Predictions of a model fitted to DFT for possibly hypothetical materials (not simulated directly).

Br solute in Co at 900 K | ML-r2SCAN | ΔG_seg at grain boundaries -1.18 eV
AgAlTe2(101)/Ga2Se3(010) | ML-r2SCAN+rVV10 with HSE06 band edges | valence band lineup (AgAlTe2 measured from Ga2Se3) 0.36 eV